Throughout this document, values are a machine-learned model's estimates of what the named functional would produce, not calculations or measurements. Some random noise has been added.

In the case of the La5Si3/Ge(100) heterointerface hosting an interstitial aluminum atom (remark: an idealized interface), the energy of segregation (dopant at the optimal interface site minus dopant in the semiconductor) from ML-DFT-r2SCAN is about -3.3 eV.
Using ML-DFT-r2SCAN, we find that the segregation energy (best interface site versus semiconductor bulk, negative values favour pile-up) for a single molybdenum interstitial at the plane of contact between Ti2Ga3 and Si(111) (remark: an idealized interface) is -1.7 eV.
Note that the ML-DFT-r2SCAN interfacial segregation energy for the scandium interstitial at the interface of Ge(110) with an overlayer of Sr5Ge3 (relaxed from COD 8101451) (remark: an idealized interface) is -1.75 eV.
In the ML-DFT-r2SCAN description of phosphorus at a site normally held by Si at the plane of contact between a-Al2O3 and Si3Ge(001) (remark: an idealized interface; a learned potential made the glass), the segregation energy (dopant energy at the best interface site minus that inside the semiconductor) is -0.89 eV.
Evaluating the dopant segregation energy (positive if the dopant prefers the semiconductor interior to every interface site) for the Zr2Ag/Si(100) interface with beryllium on the Si sublattice (remark: an idealized interface) with ML-DFT-r2SCAN gives about -1.9 eV.
We consider interstitial sodium placed at the ZrSi2-on-Ge(110) interface (remark: an idealized interface), for which the ML-DFT-r2SCAN interface segregation energy (referenced to the dopant inside the semiconductor, negative if the best interface site attracts it) is -0.77 eV.
According to ML-DFT-r2SCAN, the solute segregation energy (energy with the dopant at its preferred interface site less that with it in the semiconductor) for substitutional selenium in the interfacial region of RhGe/Ge(100) (remark: an idealized interface) equals -2.72 eV.
At the ML-DFT-r2SCAN level, the bulk-to-interface segregation energy for the magnesium-on-Si substitution at the interface that Si(110) forms with CaGe (remark: an idealized interface) is about -2.73 eV.
The predicted best-site segregation energy for the Ni_i defect at the Si(100) face beneath a layer of Ti2In5 (relaxed from COD 7222709) (remark: an idealized interface), using ML-DFT-r2SCAN, is -1.58 eV.
Here the interfacial segregation energy for a single nitrogen interstitial at an interface site in the V3Ge/Si(100) stack (remark: an idealized interface) is given by ML-DFT-r2SCAN as about -2.1 eV.
The ML-DFT-r2SCAN functional places the dopant segregation energy (positive if the dopant prefers the semiconductor interior to every interface site) for tellurium substituting for Si at an interface site in the TaC/Si(100) stack (remark: an idealized interface) at -1.9 eV.
For interstitial silver at the plane of contact between Ni3Si and SiGe(100) (remark: an idealized interface), the ML-DFT-r2SCAN segregation energy (energy change on moving the dopant from inside the semiconductor to its most stable interface site) is -2.1 eV.
